# A fitted model's guesses for possibly hypothetical materials (not first-principles results)

ML-r²SCAN gives a V_O^{0} center in Bi5TiNbWO15 (Cc) (O-rich conditions) a ΔE_f of 3.81 eV. an ML model of a dielectric-dependent hybrid + SOC predicts that the junction between NaNbxSb1−xO3 (x = 0.5) and LaAlO3 grown on NaTa0.75Sb0.25O3(001) (remark: this method failed a lab check) has a CBO (LaAlO3 − NaNb0.5Sb0.5O3) of 1.07 eV. ML-r2SCAN+rVV10 predicts that amorphous Si44Ca35Zr21 oxide (remark: a learned potential made the glass) has a mass density of 3.30 g/cm3. ML-r²SCAN gives Ti3WC4 (P6_3/mmc) a shear modulus of elasticity of 218 GPa.